Crystal  Space group  System  Theory  Remark  Result
SmMgSn  I4/mmm  -  ML-PBEsol  4f moments left out  net magnetic moment 0.000 μB per atom
Sc2(SeO3)3  P63/m  at 300 K  ML-r²SCAN+rVV10  -  median free path (heat carriers) 7.6 nm
ordered Cs<sub>2</sub>K<sub>0.5</sub>Na<sub>0.5</sub>Bi  P-6m2, #187  -  ML-r²SCAN+rVV10 shifted to the HSE06 gap  -  refractive index at 589 nm (along c) 2.75
HfCdK<sub>2</sub>Te<sub>4</sub>  C2/c, #15  -  ML-r²SCAN+rVV10  -  cohesive energy 3.46 eV/atom
YTaO4  P2/c  -  ML-r2SCAN  -  isochoric specific heat at 298 K 0.339 J/(g K)
In<sub>2</sub>GaMg  P4/mmm, #123  -  ML-r2SCAN  -  elastic constant (C13) 39 GPa
W<sub>2</sub>Cr<sub>16</sub>AlTi<sub>2</sub>O  P-62m, #189  -  ML-r2SCAN  -  lead of parallel spins over the best other order -92 meV per magnetic atom
Ir<sub>2</sub>VAs  R3m, #160  -  ML-r2SCAN  -  states at Fermi level 0.422 per eV per atom
LiFe(PSe4)(SeH)  P-1, No. 2  -  ML-r²SCAN+U  -  vibrational free energy (600 K) -126 meV/atom
SnMnCsSe<sub>3</sub>  Pnma, #62  (100) surface plane  ML-r²SCAN+rVV10  -  tensile surface stress averaged over directions 0.14 N/m
ordered Mg<sub>0.25</sub>Zn<sub>0.75</sub>Al<sub>2</sub>SiSn  P3m1, #156  -  ML-r2SCAN  -  reflectance (550 nm) 55.2 %
GaRh<sub>2</sub>V<sub>3</sub>  P4/mmm, #123  -  ML-r2SCAN  -  reflectance (633 nm) 60.0 %
TaNbVMo  Imm2  -  ML-r2SCAN  -  density 10.8 g/cm³
Bi<sub>3</sub>Tm<sub>3</sub>O<sub>8</sub>F<sub>2</sub>  C2, #5  -  ML-r2SCAN  -  electron polaron mass 1.34 m_e
SnW  P6/mmm, #191  -  ML-r2SCAN  -  vibrational free energy (298 K) -36 meV/atom
C<sub>10</sub>H<sub>12</sub>CuN<sub>8</sub>F<sub>2</sub>  P2<sub>1</sub>/c, #14  -  ML-r²SCAN+rVV10 shifted to the HSE06 gap  -  onset of direct absorption at 1 per μm 4.44 eV